| Compound | Symmetry | System | Functional | Remark | Result |
|---|---|---|---|---|---|
| MgSe | F-43m | - | ML-r2SCAN+rVV10 | without LO-TO splitting | highest phonon wavenumber at q = 0 (without LO–TO splitting) 278 cm⁻¹ |
| (110) yttrium zirconate surface | Fd-3m | from the bulk band edges | ML-HSE06 | - | ionization energy 6.32 eV |